Learned estimates of DFT results for real and hypothetical materials:

At the ML model of a learned potential level, amorphous Y54Sb29Sc17 oxide shows a ρ of 4.76 g cm⁻³.

At the ML-r2SCAN+U+rVV10 level, Na₃NiCl₆ (#5) shows an estimated E_g of 0.49 eV.

According to ML-HSE06+SOC, the AlₓGa₁₋ₓSb (x = 0.6875)/InAs₀.₃₇₅P₀.₃₇₅Sb₀.₂₅ interface, pseudomorphic on GaSb(110) (remark: this method failed a lab check) has a valence band offset (Al₀.₆₈₇₅Ga₀.₃₁₂₅Sb relative to InAs₀.₃₇₅P₀.₃₇₅Sb₀.₂₅) of 0.22 eV.

According to an ML model of the study of adsorption in HSE06+D4 (starting from r2SCAN's structures), the (011) face of Ir₄PtGe₃ (#6) has a H adsorption energy (HSE06+D4) of -0.93 eV.